Q: What does ML-r²SCAN give for V11W2 [R-3m]?
A: The interband ε_2 at 1.25 eV is 44.

Q: What does ML-HSE06 give for La4ScNaO3Te [Pmm2]?
A: The atomic volume is 26 Å³ per atom.

Task: estimate the ML-r²SCAN result for Y2Ni4Ga3 [Cmce].
Answer: E_coh with spin-orbit coupling 4.4 eV per atom

Task: estimate the ML-r2SCAN+rVV10 result for RbCd4AgBi2Se8 [Pma2] (at 300 K).
Answer: C_v-weighted anharmonic phonon linewidth as % of frequency 6.4

Task: estimate the ML-r²SCAN result for Y10Tl4C3 [I4/mmm] (remark: probably metallic, and in good metals electrons carry most of the heat).
Answer: theoretical minimum κ_L 0.67 W/mK

Q: What does ML-r2SCAN shifted to the HSE06 gap give for NaEuBiH [P3m1]?
A: The limiting efficiency of a 0.5-micrometre-thick solar cell based on the direct absorption spectrum is 25 %.

Task: estimate the ML-r2SCAN+rVV10 result for C7H13Cl2N3O2 [P21].
Answer: Young's modulus 18 GPa

Q: What does ML-r²SCAN give for Na3Sc4AgPd4Se12 [P212121]?
A: The r2SCAN band gap before spin-orbit correction is 0.7 eV.

Task: estimate the ML-r2SCAN+rVV10 result for Mg3Sb2(0001) [P-3m1] deposited on Ru(10-11) [P63/mmc], lattice match 3.
Answer: minimum atom–atom distance between film and substrate 2.5 angstrom

Q: What does ML-r²SCAN give for a neutral copper vacancy in LaCu2Si2 [I4/mmm] (at the Cu-rich extreme)?
A: The defect formation energy (no ionic relaxation) is 1.4 eV.

Task: estimate the ML-r2SCAN shifted to the HSE06 gap+SOC result for Pb2HfSiO6 [P2/m].
Answer: RI (long-wavelength limit) 2.2

Task: estimate the ML-r²SCAN result for Sr4ZnSn2 [Pm].
Answer: ρλ product along the best axis 181 ×10⁻¹⁶ Ω m²

Task: estimate the ML-HSE06+SOC result for a Si0.75Ge0.25/Si0.59375Ge0.40625 heterostructure, pseudomorphic on Si0.21875Ge0.78125(001).
Answer: predicted band gap E_g of Si0.59375Ge0.40625 0.8 eV

Task: estimate the ML-r2SCAN+rVV10 result for Ti(IO3)2F2 [P21].
Answer: predicted band-gap energy (incl. SOC) 3.3 eV

Task: estimate the ML-r²SCAN result for CdInO2Cl [Pnma].
Answer: centre of the most intense infrared absorption band 392 cm⁻¹

Q: What does ML-r2SCAN+rVV10 and r2SCAN give for NaAsS2 [Cc]?
A: The α_e is 1.4.